ML estimates for known or invented materials (not calculations)

Task: estimate the ML-r2SCAN meta-GGA result for MgPdZn3 (Pnma).
Answer: αs (opaque sample) 24.3 %

Task: estimate the ML-r2SCAN+rVV10 result for the cubic LaSn3 (100)/tetragonal CuGaSe2 (110) interface.
Answer: shortest film–substrate distance 2.67 Å

Task: estimate the ML-r2SCAN+rVV10 result for La5Hf6In6Te15Pt7 (No. 12).
Answer: C_abs/V of a small sphere in water (400–700 nm) 8.97 μm²/μm³

Task: estimate the ML-r2SCAN meta-GGA result for the Fe-Pt-Mn compound Fe9Pt3Mn4 (No. 6).
Answer: resistivity–mean free path product (ρλ) 15.3 ×10⁻¹⁶ Ω m²

Task: estimate the ML-r2SCAN meta-GGA result for Sr2Lu2O5 (strontium lutetium oxide) (No. 123).
Answer: estimated Eg (direct) 2.35 eV

Task: estimate the ML-r2SCAN + SOC result for Ca4Ba3PCl8O3 (No. 71).
Answer: linear spin-splitting coefficient for holes 0.0000 eV Å

Task: estimate the ML-r2SCAN meta-GGA result for YI2Rh3 (No. 123).
Answer: bulk modulus −V(∂P/∂V) 42 GPa

Q: What does ML-r2SCAN shifted to the HSE06 gap give for Rb3TlAl2O6 (rubidium thallium aluminum oxide) (No. 12)?
A: The estimated energy difference ΔE (absorption onset minus band gap) is 0.422 eV.

Q: What does ML-r2SCAN meta-GGA give for KZn4As2P (I4/mmm)?
A: The intensity of the strongest infrared line is 1114 km/mol.

Task: estimate the ML-r2SCAN+U and HSE06 result for La6In3Fe3Cu2O20 (P-1).
Answer: highest LO frequency of the IR-active modes 678 cm^-1

Q: What does ML-r2SCAN meta-GGA give for the Sr-Au-In compound SrAu6In (No. 166)?
A: The estimated band gap in the presence of spin-orbit coupling is 0.00 eV.

Q: What does ML-r2SCAN + SOC give for RbAlBr4 (rubidium aluminum bromide) (No. 13)?
A: The linear spin-splitting coefficient for holes is 0.0000 eV Å.